Approximate values: calculated results with some random noise added.

The entry for sample 1 of the contact of amorphous Ni0.50Si0.50 on silicon with Si replaced by Sb at plane 4, site 1 (4 Si neighbours) records the approximate r²SCAN (VASP, relaxed, k points: 4, spin orbit: False) ΦBn shift as about -0.9 eV.
For the barrier height for holes going from Sr0.5Pb0.5Ti0.75Ge0.25O3 to YGa0.5In0.5O3 for Sr0.5Pb0.5Ti0.75Ge0.25O3/YGa0.5In0.5O3 on KTaO3(001), the approximate dielectric-dependent hybrid + spin-orbit coupling value is 1.15 eV.
Entry for C on O's site next to Ca on Hf's site in monoclinic HfO2 (P21/c): approximate DFT-HSE06 (−1/−3) defect level above the top of the valence band = 4.0 eV.
Within approximate r²SCAN+rVV10, the work of separation W_sep for Pm-3m LaZn(110) on R-3c LaAlO3(11-20) (remark: this method failed a lab check: work of separation) comes to about 1.97 J/m^2.
Using approximate r²SCAN+rVV10 with HSE06 band edges, we find that the barrier height for holes going from MoSi2N4 to HfNBr for a hafnium nitride bromide/MoSi2N4 van der Waals heterostructure (remark: this method failed a lab check: barrier for holes) is about 0.82 eV.
Note on As-doped a-Ti0.50Si0.50/Si contact sample 26 (dopant on Si site 2, layer 2, coordination: 1 Ti + 4 Si): ΦBn shift with approximate r²SCAN (Ansatz, unrelaxed) is -0.17 eV.
When a LaCu2/Ga2AsP (001) Schottky contact (remark: this method failed its lab check) is treated with approximate r²SCAN with HSE06 band edges, the Schottky barrier height for holes is 0.59 eV.
Turning to an In2Se3-down/In2Se3-up van der Waals heterostructure (remark: unreliable, as it has next to no gap), the approximate r²SCAN+rVV10 with HSE06 band edges barrier height for electrons going from In2Se3-up to In2Se3-down amounts to 1.10 eV.
For the nitrogen-vacancy pair (N(S)–Vac(W)) in 2H-WS2 (P6_3/mmc), the pair binding energy (isolated defects minus complex) for (N(S)-Vac(W))^{-1} formed from N(S)^{-1} + Vac(W)^{0} at the approximate DFT-r2SCAN level of theory is about -0.26 eV.
According to approximate DFT-r2SCAN, the highest transition state energy for dopant hopping for vacancy-mediated gallium diffusion on the zinc sublattice in zinc-blende ZnS (-1 charge state) equals 1.31 eV.
Approximate DFT-r2SCAN | N migration by the interstitial mechanism in GaP (F-43m, zinc-blende, charge -1) | 3D migration barrier | 2.0 eV
At the approximate DFT-r2SCAN level, the relative energy of the most stable configuration found at 3.42 Å separation (q = 0, closest pair set to zero) for N on O's site next to P on Ge's site in alpha-quartz GeO2 (P3121) is 1.00 eV.
For the tetragonal scandium phosphate (100)/cubic germanium telluride (110) interface, the approximate r²SCAN+rVV10 with HSE06 band edges barrier height for holes going from ScPO4 to GeTe is -4.3 eV.
In the case of interstitial platinum diffusion in 4H-SiC (neutral), the (0 0 1) in-plane migration barrier from approximate DFT-r2SCAN is 0.93 eV.
Checked the approximate DFT-HSE06 barrier to migration in the [0 0 1] direction for Ti migration by the vacancy mechanism in HfO2 (Pca21, polar orthorhombic, on Hf's site, paired with a vacancy of Hf, charge -4) and got 2.2 eV.
What does approximate r²SCAN (VASP, relaxed) give for the segregation energy E_seg from the bulk of S for Ge in plane 2 (site 4, with 1 Ti and 4 Ge as neighbours) at a contact of amorphous Ti0.50Ge0.50 on Ge, sample 1? -1.66 eV.
Approximate DFT-HSE06 predicts the highest transition state energy for dopant hopping for vacancy-mediated titanium diffusion on the tin sublattice in rutile SnO2 (-4 charge state) to be about 2.4 eV.
